# Properties predicted by machine learning for real and hypothetical materials (not simulated directly)

## Ac$_4$AlGe$_2$Mg$_2$N$_{10}$Y (P2$_1$/m)
ML-r2SCAN+rVV10 results
formation energy from the elements: -1.24 eV/atom

## C8H7F3O6PbS (P-1)
ML-r2SCAN+rVV10 results
formation energy from the elements: -0.82 eV/atom

## intermetallic Li$_2$PdSn (F-43m), (110) surface
ML-DFT (PBEsol) results
surface formation energy: 0.94 J/m^2

## ordered Mg$_{0.75}$Zn$_{0.25}$S (P-43m)
ML-r2SCAN+rVV10 results
mean κ$_{lat}$ at 300 K with no phonon–isotope scattering (r2SCAN phonon BTE): 18.8 W/(m·K)

## Ca$_{11}$La$_2$Rh$_6$Tl$_4$Zn$_6$ (Cm)
ML-DFT (PBEsol) results
intrinsic resistivity at 300 K: 76 μΩ-cm

## In$_{0.125}$Ga$_{0.875}$As$_{0.25}$Sb$_{0.75}$–In$_{0.1875}$Al$_{0.8125}$As heterointerface, coherently strained to (110)-oriented GaSb
ML-HSE06 with spin–orbit coupling results
remark: this method failed a lab check
ΔE$_v$ (In$_{0.125}$Ga$_{0.875}$As$_{0.25}$Sb$_{0.75}$ relative to In$_{0.1875}$Al$_{0.8125}$As): 0.72 eV

## NiTc$_2$O$_8$ (nickel technetium oxide) (P-3m1)
ML-r2SCAN+U and HSE06 results
ε(0): 5.12

## Ba3ScRuGaO4 (P4/nmm), (001) surface
ML-r2SCAN+rVV10 results
surface formation energy: 0.52 J/m^2

## BaSrAuAs (barium strontium gold arsenide) (F-43m)
ML-r2SCAN+rVV10 results
formation energy from the elements: -1.11 eV/atom

## BMoNd$_3$O$_9$ (P6$_3$)
ML-r2SCAN meta-GGA results
high-frequency dielectric constant: 4.16

## Ca2La2SiGeRh2 (Cmcm)
ML-r2SCAN meta-GGA results
predicted E$_g$: 0.00 eV

## BaHf$_{0.75}$Ge$_{0.25}$O$_3$–BaTiO$_3$ heterointerface, coherently strained to (001)-oriented Ba$_{0.5}$Ca$_{0.5}$Zr$_{0.5}$Hf$_{0.5}$O$_3$
an ML model of a dielectric-dependent hybrid with spin–orbit coupling results
remark: this method failed a lab check
ΔE$_c$ (BaTiO$_3$ relative to BaHf$_{0.75}$Ge$_{0.25}$O$_3$): -2.22 eV

## Al$_{0.875}$Ga$_{0.125}$N–In$_{0.25}$Al$_{0.75}$N heterointerface, coherently strained to (0001)-oriented Mg$_{0.3125}$Zn$_{0.6875}$O
ML-HSE06 with spin–orbit coupling results
remark: this method failed a lab check
ΔE$_c$ (In$_{0.25}$Al$_{0.75}$N relative to Al$_{0.875}$Ga$_{0.125}$N): -0.94 eV

## Sc2(SeO3)2(SeO4) (P21/c), N on O's site
ML-HSE06 hybrid DFT results
remark: further charges may be stable
ε(0/+1) − E$_v$: 1.80 eV

## Ra9Cd4Pb3S16 (Cccm)
ML-r2SCAN and r2SCAN+rVV10 results
ε(0): 24.4

## Pb3TiO5 (I41/a)
ML-r2SCAN meta-GGA results
rigidity modulus: 20.0 GPa

## amorphous Si68Mg32 oxynitride with 29% N
ML-r2SCAN meta-GGA results
remark: a learned potential made the glass
predicted E$_{gap}$ (incl. tail states): 3.46 eV

## Nb2AlC (P63/mmc), neutral C vacancy, C-rich
ML-r2SCAN meta-GGA results
formation energy: 2.34 eV

## ScPd6As2 (P4/mmm)
ML-r2SCAN meta-GGA results
plasma frequency: 3.74 eV

## C$_{18}$H$_{12}$Cl$_2$N$_2$O (P-1)
ML-HSE06 hybrid DFT results
high-frequency dielectric constant: 3.12

## Pr6Ti2O6Se7 (P21/m)
ML-r2SCAN meta-GGA results
effective hole mass: 1.03 m_0

## SrEuVO2Br2 (I4mm)
ML-r2SCAN+U results
bulk elastic modulus: 51.2 GPa

## LiSi3AsS5 (R3m)
ML-HSE06 hybrid DFT results
formation energy from the elements: -0.64 eV/atom

## Zr$_2$BaN (zirconium barium nitride) (Cmcm)
ML-r2SCAN meta-GGA results
rigidity modulus: 30.5 GPa